## Nb3Al4PdC3 [C2/m]
ML-r2SCAN results
αV/3 at 300 K: 7.3 ppm/K

## Y3Ta10Cu2Ru6 [I4]
ML-r2SCAN, quasi-harmonic to first order results
mean linear thermal expansion coefficient at 300 K from r2SCAN: 6.4 ppm/K

## Zr3TiV2N6 [P4/mbm]
ML-r2SCAN results
αV/3 at 300 K: 7.3 ppm/K

## Ti2B [I4/mcm]
ML-r2SCAN results
αV/3 at 300 K: 6.8 ppm/K

## LaCuIn [P-62m]
ML-r2SCAN results
αV/3 at 300 K: 15.1 ppm/K

## ScBe12CrGa2Ru3 [P3m1]
ML-r2SCAN, quasi-harmonic to first order results
mean linear thermal expansion coefficient at 300 K from r2SCAN: 9.0 ppm/K

## Ba9Hf7Mg3O26 [Ama2]
ML-r2SCAN results
αV/3 at 300 K: 9.0 ppm/K

## RhF3 [P21]
ML-r2SCAN, quasi-harmonic to first order results
mean linear thermal expansion coefficient at 300 K from r2SCAN: 11.6 ppm/K